# Properties predicted by machine learning for real and hypothetical materials

Crystal	Space group	Functional	Poisson's ratio
MgCuSr2N2	Pmmm, No. 47	ML-r2SCAN	0.27
Au2Tm3Ge4	C2/m, No. 12	ML-r2SCAN	0.31
celsian-type Al2BaGe2O8	-	ML-r2SCAN	0.33
Cu2ZnHfS4	I-42m	ML-r2SCAN	0.38
Zr2Nb2C3	C2/m	ML-r2SCAN	0.23
SnNi2Li2	P42/mnm, No. 136	ML-r2SCAN	0.30
Mo6V3Nb2	P-62m, No. 189	ML-r2SCAN	0.35
Co4ZrP12	Im-3, No. 204	ML-r2SCAN	0.22
Sn2AgPtBa	P4/nmm, No. 129	ML-r2SCAN	0.33
In5Hf4La	P4/mmm, No. 123	ML-r2SCAN	0.28
TiOs	P4/mmm	ML-r2SCAN	0.27
InZrIrTi	I-4m2, No. 119	ML-r2SCAN	0.32